Calculated results with some random noise added

According to approximate hybrid DFT (HSE06), Ge migration by the vacancy mechanism in In2O3 in Ia-3 (bixbyite, on In's site, paired with a vacancy of In, charge -2) has a migration energy (E_m) for three-dimensional transport of 2.29 eV. At the approximate DFT (r2SCAN) level, migration of the La interstitial in monoclinic Al₂O₃ in #12 (θ-phase, q=+3) shows an E_m along [0 1 0] of 1.61 eV. At the approximate DFT (r2SCAN) level, migration of the Sn interstitial in cubic GaSb in #216 (zinc-blende, q=+2) shows a migration energy (E_m) for three-dimensional transport of 1.09 eV. According to approximate DFT (r2SCAN), migration of the Hf interstitial in hexagonal SiC in #186 (4H, q=+4) has an energy barrier for migration within the (0 0 1) plane of 2.61 eV. According to approximate hybrid DFT (HSE06), migration of the Hf interstitial in cubic GaAs in #216 (zinc-blende, q=+1, unpaired electrons: 3) (remark: The search reached its limit of time before it had tried every likely hop, so a lower path is likelier than usual; If the spin changes on the way, to 1 unpaired electrons, the barrier in r2SCAN could be as low as 0.88 eV) has a migration energy (E_m) for three-dimensional transport of 1.21 eV.